Task: estimate the ML-r²SCAN result for SrCaGa (C2/m).
Answer: plasma frequency 2.7 eV

Q: What does ML-GGA-PBEsol give for Zr₂Se₃ (C2/m)?
A: The shear modulus is 45 GPa.